Please note that all values here are machine-learned estimates of the indicated method's results, not actual calculations or measurements. Some random noise has been added.

Using surrogate r2SCAN+rVV10, we find that the interfacial work of separation for Sc(0001) on B-ended ZrB2(0001) (aluminium diboride structure) with 4.9e14 N atoms per square centimetre trapped beneath the film (remark: this method has passed no lab check, and failed one on pairs that react) is 5.2 J/m².
Applied to the Au(111)/K-ended cubic perovskite-type KMgF3(001) stack with 0.77 ML of Cl between the layers (remark: this method failed a lab check: a work of adhesion's change between two substrates), surrogate r2SCAN+rVV10 gives the relaxed separation energy per unit area as about 0.6 J/m2.
The surrogate r2SCAN data give the segregation energy (final minus initial energy as the dopant leaves the semiconductor interior for the best interface site) for Pt at an interstitial site at the junction of ZrSi2 (C49) and SiGe(110) (remark: an idealized interface) as about -2.80 eV.
Density functional theory with surrogate r2SCAN+rVV10 puts the work of separation (relaxed separated slabs minus the joined interface, per unit area, with the impurity on its preferred side) for a layer of Sn(100) on a substrate of ZnO(10-10) (wurtzite structure) with 2.6e14 atoms/cm² of Cr sandwiched between them (remark: this method failed a lab check: a work of adhesion's change between two substrates) at 1.15 J/m2.
Method: surrogate r2SCAN; property: work of separation (relaxed, with the impurity staying on whichever surface gives the lower energy); structure: ZnF2(110) (rutile structure) coated with Au(001), with H at 13.6 atoms per nm² at the boundary (remark: not checked against measurements); value: 0.1 J/m2.
What does surrogate HSE06 give for the binding energy (cost of moving the two defects far apart, all species neutral) of Ga occupying one B site as a nearest neighbour of H substituting for As in zinc-blende BAs? 1.3 eV.
The entry for As substituting for Si where TiSi2 meets SiGe(110) (remark: an idealized interface) records the surrogate r2SCAN interfacial dopant segregation energy as -1.1 eV.
We report the surrogate r2SCAN relaxed work of adhesion for the interface between Ru(0001) and Ga-ended 211 MAX-type Ti2GaC(0001) containing 8.8e14 Cl atoms per square centimetre (remark: not checked against measurements) as about 0.4 J/m².
Evaluating the binding energy of the added interstitial for interstitial vanadium added to a vacancy decorated with one As on adjacent substitutional sites in Ge (Fd-3m) (remark: all defects neutral) with surrogate HSE06 gives about 3.48 eV.
The short answer is that the surrogate HSE06 association energy (energy released on pairing, with all species neutral) for the nearest-neighbour pair of the Si-on-Ge substitution and As at a site normally held by Ge in Ge (Fd-3m) is 0.06 eV.
Note on interstitial vanadium at an interface site in the amorphous Y0.8Al0.2O1.5/Si(001) stack (remark: an idealized interface; a learned potential made the glass): segregation energy with surrogate r2SCAN is -0.11 eV.
For the La-on-Te substitution in the first coordination shell of the S adatom in monolayer MoTe2, surrogate HSE06 gives the pair stabilization energy (energy saved by combining two neutral defects into a neutral complex) as 2.2 eV.
